According to ML-r2SCAN, Y3As5O12 (Pnnm) has a longitudinal sound velocity of 4.84 km/s.
According to ML-r2SCAN+rVV10, SnCl2·2H2O (P2_1/c) has a longitudinal sound velocity of 3.07 km/s.
According to ML-r2SCAN, Sc2Sn2O7 (C2/m) has a longitudinal sound velocity of 6.52 km/s.
At the ML-r2SCAN+U level, In2V2PuTe2O12 (P4/nmm) shows a longitudinal sound velocity of 4.80 km/s.
At the ML-r2SCAN level, ReV2Sr7 (Pbcn) shows a longitudinal sound velocity of 2.92 km/s.
According to ML-r2SCAN, Fe2V4C2N3O (C2/m) has a longitudinal sound velocity of 8.62 km/s.
At the ML-r2SCAN level, Ru4YLaP4 (P4/mmm) shows a longitudinal sound velocity of 5.76 km/s.
At the ML-r2SCAN level, Pt2GaSn (C2/c) shows a longitudinal sound velocity of 3.96 km/s.
According to ML-r2SCAN, AlRuSr (P4/nmm) has a longitudinal sound velocity of 3.65 km/s.
According to ML-r2SCAN, Al2Pd4VHf (P4/mmm) has a longitudinal sound velocity of 4.88 km/s.
At the ML-r2SCAN level, Al6PdPtCa2 (Pc) shows a longitudinal sound velocity of 5.34 km/s.
At the ML-r2SCAN level, Nb6CrSc (P4/mmm) shows a longitudinal sound velocity of 4.92 km/s.
At the ML-r2SCAN level, thallium metaniobate (P4mm) shows a longitudinal sound velocity of 3.84 km/s.
According to ML-r2SCAN, Ag5Pd6Mn (Cmmm) has a longitudinal sound velocity of 4.26 km/s.
According to ML-r2SCAN, Ca7YTa4Al4 (Cmcm) has a longitudinal sound velocity of 4.22 km/s.
At the ML-r2SCAN level, Pd3Zn8ZrHf2 (P-4m2) shows a longitudinal sound velocity of 4.45 km/s.
According to ML-r2SCAN, Bi4CoLa2 (P-4m2) has a longitudinal sound velocity of 3.16 km/s.
At the ML-r2SCAN level, PdCrMo2 (I4/mmm) shows a longitudinal sound velocity of 5.83 km/s.
At the ML-r2SCAN+rVV10 level, Na3Sb3Te4As2 (Pn-3) shows a longitudinal sound velocity of 2.87 km/s.
According to ML-r2SCAN+rVV10, Ga2Cr2Ba2S (I4/mmm) has a longitudinal sound velocity of 3.77 km/s.
At the ML-r2SCAN+rVV10 level, Sb2InSe4 (R-3m) shows a longitudinal sound velocity of 3.10 km/s.
According to ML-r2SCAN, Ca7Nb2Sn6O21 (C2/m) has a longitudinal sound velocity of 6.74 km/s.
According to ML-r2SCAN+rVV10, C16H8Br2Cu2V4O2 (P-1) has a longitudinal sound velocity of 3.68 km/s.
At the ML-r2SCAN level, AgZnCr4Se8 (F-43m) shows a longitudinal sound velocity of 4.29 km/s.
According to ML-r2SCAN, Mo6Nb5Ti (Immm) has a longitudinal sound velocity of 5.72 km/s.
At the ML-r2SCAN level, NbCoSe4 (Cm) shows a longitudinal sound velocity of 3.36 km/s.
According to ML-r2SCAN, TaTi6Te2 (P-62m) has a longitudinal sound velocity of 4.95 km/s.
At the ML-r2SCAN+rVV10 level, Sm2Tl3N5 (I4/mmm) shows a longitudinal sound velocity of 4.24 km/s.
At the ML-r2SCAN level, Rh2FeSi4 (C2/m) shows a longitudinal sound velocity of 6.55 km/s.
At the ML-r2SCAN level, BaB3Mo2Ir3Rh (Amm2) shows a longitudinal sound velocity of 5.15 km/s.
At the ML-r2SCAN+rVV10 level, ZnSc2Pu2Na4Te7 (P1) shows a longitudinal sound velocity of 3.25 km/s.
According to ML-r2SCAN, AgRhS2 (P63/mmc) has a longitudinal sound velocity of 4.76 km/s.